Neural-network predictions:

ML-DFT-r2SCAN run on (001) orthorhombic Tl2KPS4 surface (Pbcm) finished: ionization energy = 4.97 eV
ML-r²SCAN+rVV10 run on amorphous NbGaOxNy (Nb:Ga = 87:13, O:N = 50:50) (remark: a learned potential made the glass) finished: Young's modulus = 124 GPa
ML-r²SCAN+rVV10 with HSE06 band edges run on monoclinic CeTl2Sb2S6 (C2/m), Ce-site N (remark: further charges may be stable) finished: transition level above valence band (0/-1) = 0.24 eV
ML-r²SCAN+rVV10 with HSE06 band edges run on PtCoO2(0001) contact to YAlO3(001) (remark: this method failed a lab check) finished: electron barrier = 4.35 eV